ML-r2SCAN with HSE06's shift gives amorphous 55.1ZrO2·23.2Al2O3·21.7La2O3 (remark: a learned potential made the glass; this method failed a lab check) an estimated Tauc gap of 5.42 eV.